Machine-learning estimates, not calculations

A lithium atom occupying a copper site paired with the copper vacancy in cuprite Cu2O was studied in surrogate HSE06 (remark: shallow levels aren't counted), where its energy of the 0/-1 transition above the valence band top equals 0.41 eV.
Within ML-estimated HSE06, the nearest-neighbour pair of Na on the Al sublattice and the Sn_Al substitutional defect in w-AlN (remark: shallow levels aren't counted) is found to have a +2/+1 level relative to the VBM of 0.03 eV.
Within ML-estimated HSE06, As on the O site paired with interstitial F in bixbyite Sc2O3 (remark: shallow levels aren't counted) is found to have a 0/-2 charge-state transition energy above the VBM of 3.28 eV.
Within ML-HSE06, a Cd atom occupying a Hf site next to Ta in place of one Hf atom in monoclinic HfO2 (remark: shallow levels aren't counted) is found to have a +1/0 level relative to the VBM of 0.87 eV.
The first-neighbour pair formed by substitutional F on the N site and Ga at an interstitial site in alpha-GaN was studied in ML-estimated HSE06 (remark: shallow levels aren't counted), where its (+3/+1) level measured from the valence band maximum equals 1.95 eV.
Within ML-predicted HSE06, K on Ti's site next to Y on Ti's site in anatase TiO2 (remark: shallow levels aren't counted) is found to have a transition level above valence band (-2/-4) of 1.86 eV.
Within ML-HSE06, a single Al atom replacing La and a single C atom replacing La side by side in hexagonal La2O3 (remark: shallow levels aren't counted) is found to have a ε(-3/-5) above the valence band maximum of 4.38 eV.
Within surrogate HSE06, the Fe_Al-Cu_i pair in alpha-Al2O3 (R-3c) (remark: shallow levels aren't counted) is found to have a transition level above valence band (0/-1) of 6.66 eV.